Source of all values: a machine-learned model estimating the named method's output, not calculations or measurements. Some random noise has been added.

For a system consisting of tellurium on a host lattice site placed at the IrGa (relaxed from COD 1523837)-on-silicon(111) interface (remark: an idealized interface), the ML-r²SCAN interface segregation energy (lowest-energy interface site minus semiconductor bulk site) is -2.0 eV.
[ML-r²SCAN] The segregation energy per dopant atom for an interstitial hafnium atom at the silicon(100) face beneath a layer of amorphous AlO₁.₂₉N₀.₁₄ (remark: an idealized interface; a learned potential made the glass) is -0.49 eV.
Using ML-r²SCAN, we find that the energy of segregation (dopant at the optimal interface site minus dopant in the semiconductor) for an interstitial zinc atom at the chromium/silicon(111) interface (remark: an idealized interface) is -1.92 eV.
The predicted segregation energy (negative when the best interface site is more stable than a site inside the semiconductor) for copper on silicon(111) with the Sb_Si substitutional defect at the interface (remark: an idealized interface), using ML-r²SCAN, is about -0.63 eV.
For the bulk-to-interface transfer energy (dopant energy at the best interface site minus that in the semiconductor) for the niobium interstitial at the interface of silicon(100) with an overlayer of cobalt aluminide (remark: an idealized interface), the ML-r²SCAN value is -2.27 eV.
The predicted dopant segregation energy (positive if the dopant prefers the semiconductor interior to every interface site) for the rhenium monosilicide/silicon(111) heterointerface hosting nickel at an interstitial site (remark: an idealized interface), using ML-r²SCAN, is -1.60 eV.
